Machine-learning estimates, not calculations

Pm-3n V3Sb(111)/P6_3/mmc Os(0001) by surrogate r2SCAN+rVV10 => ideal work of separation 5.42 J m⁻²
Fm-3m Co(100)/I4_1/amd LuPO4(110) by surrogate r2SCAN+rVV10 (remark: this method failed a lab check: work of separation) => ideal work of separation 0.77 J m⁻²
I4/mcm W5Si3(101) on R-3c GaF3(01-12) by surrogate r2SCAN+rVV10 (remark: this method failed a lab check: work of separation) => ideal work of separation 1.25 J m⁻²
W(110) on Ti-ended Ti2GaC(0001) (211 MAX structure) by surrogate r2SCAN+rVV10 (remark: this method has passed no lab check, and failed one on pairs that react) => ideal work of separation 5.72 J m⁻²
Fm-3m TbAs(100)/Pa-3 PtAs2(100) by surrogate r2SCAN+rVV10 (remark: this method failed a lab check: work of separation) => ideal work of separation 1.39 J m⁻²
Pm-3m PrB6(111)/R-3m MoB2(10-14) by surrogate r2SCAN+rVV10 => ideal work of separation 2.31 J m⁻²
Fm-3m Ir(100)/I4/mmm Bi2O2Te(112) by surrogate r2SCAN+rVV10 (remark: this method failed a lab check: work of separation) => ideal work of separation 2.47 J m⁻²
Fm-3m Co2FeSi(110)/P6_3/mmc Ti3Al(0001) by surrogate r2SCAN+rVV10 => ideal work of separation 4.41 J m⁻²
I4_1/a BaAu2O4(101)/Pnnm RuSb2(010) by surrogate r2SCAN+rVV10 => ideal work of separation 1.5 J m⁻²
P6/mmm BaAg5(10-10) on Fm-3m NdTe(100) by surrogate r2SCAN+rVV10 => ideal work of separation 1.07 J m⁻²
Pm-3m TiRe(100)/Pm-3n Nb3Ge(100) by surrogate r2SCAN+rVV10 => ideal work of separation 5.63 J m⁻²
Fm-3m Cu(110)/Fd-3m ScNi2(100) by surrogate r2SCAN+rVV10 => ideal work of separation 3.88 J m⁻²
P2_12_12_1 GeF2(101)/Fm-3m K2S(111) by surrogate r2SCAN+rVV10 => ideal work of separation 0.8 J m⁻²
I-42d CuAlSe2(110)/F-43m ZnS(110) by surrogate r2SCAN+rVV10 => ideal work of separation 1.27 J m⁻²
P63/mcm Ti5Si3(10-10) on I-42m Cu2ZnSiTe4(110) by surrogate r2SCAN+rVV10 (remark: this method failed a lab check: work of separation) => ideal work of separation 2.4 J m⁻²
R-3m As(0001)/P6_3mc AlN(0001)A by surrogate r2SCAN+rVV10 (remark: this method failed a lab check: work of separation) => ideal work of separation 1.73 J m⁻²
Pnma NdRhO3(100)/R-3c Cr2O3(01-12) by surrogate r2SCAN+rVV10 => ideal work of separation 1.86 J m⁻²
Fm-3m Ar(111) on R-3m Sb2Te2Se(0001) by surrogate r2SCAN+rVV10 => ideal work of separation 0.13 J m⁻²
P4_12_12 TeO2(110)/P-3m1 BaMg2P2(0001) by surrogate r2SCAN+rVV10 => ideal work of separation 1.2 J m⁻²
Pnma ZrPtGe(001)/Fm-3m NdSb(100) by surrogate r2SCAN+rVV10 => ideal work of separation 1.92 J m⁻²
I-4 Cu2ZnSnS4(001)/I4_1/a SrZnF4(001) by surrogate r2SCAN+rVV10 => ideal work of separation 0.78 J m⁻²
P6_3/mmc PtSn(10-10)/P6_3/mmc WB2(0001) by surrogate r2SCAN+rVV10 => ideal work of separation 3.24 J m⁻²
Fm-3m Cu(100)/P4_2/n Nb3Si(110) by surrogate r2SCAN+rVV10 => ideal work of separation 4.07 J m⁻²
Im-3m Nb(110)/Pnma TiSi(210) by surrogate r2SCAN+rVV10 => ideal work of separation 3.74 J m⁻²
P6222 NbSi2(0001) on P63/mcm Sc5Si3(0001) by surrogate r2SCAN+rVV10 => ideal work of separation 3.09 J m⁻²
Fm-3m Al(111)/Pnma Sr2Sn(100) by surrogate r2SCAN+rVV10 (remark: this method failed a lab check: work of separation) => ideal work of separation 1.09 J m⁻²
Hf(0001) on Ta2O5(110) (B-type pentoxide structure) by surrogate r2SCAN+rVV10 (remark: this method failed a lab check: a work of adhesion's change between two substrates) => ideal work of separation 2.52 J m⁻²
P3_121 GeO2(10-11)/C2/c LuNbO4(010) by surrogate r2SCAN+rVV10 => ideal work of separation 1.27 J m⁻²
Pn-3m Cu2O(110) on Pm-3m RbCaF3(100) by surrogate r2SCAN+rVV10 => ideal work of separation 0.88 J m⁻²
Immm Rb2PtS2(001)/Pnma YAlO3(001) by surrogate r2SCAN+rVV10 => ideal work of separation 0.35 J m⁻²
P4/nmm BaZrN2(001)/Fm-3m PbS(110) by surrogate r2SCAN+rVV10 => ideal work of separation 0.65 J m⁻²
Mg(0001) on Bi2O3(010) by surrogate r2SCAN+rVV10 (remark: this method failed a lab check: a work of adhesion's change between two substrates) => ideal work of separation 0.68 J m⁻²